crystal, functional, unrelaxed work of separation [J/m²]
Ta(110)/ML HfSe2 contact, ML-r2SCAN+rVV10, 1.86
Ta2Se/ML MoSSe (Se side down) contact, ML-r2SCAN+rVV10, 0.34
monolayer WS2 on Os(0001), ML-r2SCAN+rVV10, 1.35
IrTe2/ML GaS contact, ML-r2SCAN+rVV10, 0.24
Pb(111)/ML InSe contact, ML-r2SCAN+rVV10, 0.35
monolayer Bi2Se3 on Rh(100), ML-r2SCAN+rVV10, 3.67
ZrSiSe/ML h-BN contact, ML-r2SCAN+rVV10, 0.27
Hf(0001)/ML MoS2 contact, ML-r2SCAN+rVV10, 3.23
Pt3Sn(111)/ML BiOCl contact, ML-r2SCAN+rVV10, 0.34
Ru(10-10)/ML InSe contact, ML-r2SCAN+rVV10, 3.72
In(101)/ML ZrS3 contact, ML-r2SCAN+rVV10, 0.41
TiN(110)/ML BiOCl contact, ML-r2SCAN+rVV10, 1.48
Mo(111)/ML SnSe contact, ML-r2SCAN+rVV10, 3.84
NbC(100)/ML WSi2N4 contact, ML-r2SCAN+rVV10, 0.43
Td-WTe2/ML α-In2Se3 (octahedral In down) contact, ML-r2SCAN+rVV10, 0.27
As(0001)/ML ZrSe3 contact, ML-r2SCAN+rVV10, 0.35
Zr(0001)/ML PbI2 contact, ML-r2SCAN+rVV10, 2.90
CoSi2(110)/ML WSi2N4 contact, ML-r2SCAN+rVV10, 0.35
VS2/ML Bi2Se3 contact, ML-r2SCAN+rVV10, 0.27
monolayer MoSSe (Se side down) on Pb(100), ML-r2SCAN+rVV10, 0.38
monolayer WS2 on ZrTe2, ML-r2SCAN+rVV10, 0.27
monolayer Sb2Te3 on ZrSiTe, ML-r2SCAN+rVV10, 0.28
Nb2CS2/ML SnSe contact, ML-r2SCAN+rVV10, 0.43
NiSi2(111)/ML antimonene contact, ML-r2SCAN+rVV10, 0.79
Rh(111)/ML BiOCl contact, ML-r2SCAN+rVV10, 0.57
monolayer Bi2Te3 on WSi2(110), ML-r2SCAN+rVV10, 1.29
monolayer MoSi2N4 on Ru(10-11), ML-r2SCAN+rVV10, 0.62
Au(110)/ML TiS3 contact, ML-r2SCAN+rVV10, 0.79
monolayer PtS2 on 1T-TaS2, ML-r2SCAN+rVV10, 0.28
Ru(0001)/ML MoSSe (Se side down) contact, ML-r2SCAN+rVV10, 1.45
Al(110)/ML phosphorene contact, ML-r2SCAN+rVV10, 0.93
Zn(0001)/ML GaTe contact, ML-r2SCAN+rVV10, 0.35